Approximate values from a learned model for known or invented materials.

With ML-r²SCAN with HSE06 band edges, we obtain for TaB2/GaN(0001) (remark: this method failed a lab check) an electron injection barrier of 1.56 eV. With ML-r²SCAN with HSE06 band edges, we obtain for Ta2B/SiGe(001) (remark: this method failed a lab check) an electron injection barrier of 0.56 eV. With ML-r²SCAN with HSE06 band edges, we obtain for NiSb/SiGe(001) (remark: this method failed a lab check) an electron injection barrier of 0.75 eV. With ML-r²SCAN with HSE06 band edges, we obtain for Pd3Sn/AlGaN2(000-1) (remark: this method failed a lab check) an electron injection barrier of 2.84 eV. Calculations on CuSe2/SiGe(001) with ML-r²SCAN with HSE06 band edges (remark: this method failed a lab check) yield an electron injection barrier of 0.48 eV. With ML-r²SCAN with HSE06 band edges, we obtain for PtTe/GaAs(110) (remark: this method failed a lab check) an electron injection barrier of 0.84 eV. With ML-r²SCAN with HSE06 band edges, we obtain for La5Si3/In2AsP(110) (remark: this method failed a lab check) an electron injection barrier of -0.13 eV. With ML-r²SCAN with HSE06 band edges, we obtain for Mg2Cu/AlAs(110) (remark: this method failed a lab check) an electron injection barrier of 0.81 eV. With ML-r²SCAN with HSE06 band edges, we obtain for YPb3/Si(001) (remark: this method failed a lab check) an electron injection barrier of 0.16 eV. Calculations on K on 3C-SiC(001) with ML-r²SCAN with HSE06 band edges (remark: this method failed a lab check) yield an electron injection barrier of 0.77 eV. With ML-r²SCAN with HSE06 band edges, we obtain for ScPd2Ga/Si(111), with interfacial Sb (remark: this method failed a lab check) an electron injection barrier of 0.29 eV. With ML-r²SCAN with HSE06 band edges, we obtain for CoSi/GaN(0001) (remark: this method failed a lab check) an electron injection barrier of 0.77 eV.